Surrogate-model predictions for real and hypothetical materials (not first-principles results):

amorphous La<sub>2</sub>O<sub>3</sub>-SiO<sub>2</sub>-MgO (molar ratio 55:35.7:9.3)
functional: an ML model of a learned potential
density: 5.41 g/cm³

amorphous Te<sub>80</sub>Si<sub>14</sub>Ge<sub>6</sub>
functional: an ML model of a learned potential
density: 5.03 g/cm³

amorphous Si<sub>0.9</sub>Al<sub>0.1</sub>O<sub>1.14</sub>N<sub>0.54</sub>
functional: an ML model of a learned potential
density: 2.58 g/cm³

amorphous Ge<sub>10</sub>Se<sub>90</sub>
functional: an ML model of a learned potential
density: 4.02 g/cm³

amorphous S<sub>55</sub>Sb<sub>23</sub>Ge<sub>22</sub>
functional: an ML model of a learned potential
density: 3.68 g/cm³

amorphous Sc<sub>2</sub>O<sub>3</sub>-SiO<sub>2</sub>-TiO<sub>2</sub> (molar ratio 68.1:21.8:10.1)
functional: an ML model of a learned potential
density: 3.66 g/cm³

amorphous S<sub>71</sub>As<sub>29</sub>
functional: an ML model of a learned potential
density: 2.69 g/cm³

amorphous Si66Y34 oxynitride with 36% N
functional: an ML model of a learned potential
density: 3.65 g/cm³